Task: estimate the ML-DFT-r2SCAN result for a single gallium impurity atom in titanium (P63/mmc).
Answer: heat of solution from its element -1.15 eV

Task: estimate the ML-DFT-r2SCAN result for a dilute Cu solute in Sc (Im-3m).
Answer: heat of solution from its element 0.14 eV

Task: estimate the ML-DFT-r2SCAN result for a single aluminum impurity atom in zirconium (P63/mmc).
Answer: heat of solution from its element -0.83 eV

Task: estimate the ML-r²SCAN+rVV10 result for a dilute Mn solute in Bi (C2/m).
Answer: heat of solution from its element 0.73 eV